Estimates, from a fitted model

For each compound: ML-estimated lowest direct gap [eV]; ML-estimated total thermal conductivity [W m⁻¹ K⁻¹]; ML-estimated Young modulus [GPa]
La₁.₁Bi₀.₉S₃ is 1.39 0.69 73
AgBi₂Cl₇ (Fd-3m) is 3.46 0.359 24.0
LiMn2N3 is 1.16 17.8 159
Sn₀.₉₇In₀.₀₃S (Pnma) is 1.27 1.27 47.9
BaTmCuS₃ is 2.53 1.36 83
BaErTlS3 is 2.84 0.91 65
Cd0.27Zn0.73O is 2.42 12.8 96
RbAg2Sb3Se6 is 1.46 0.437 29.3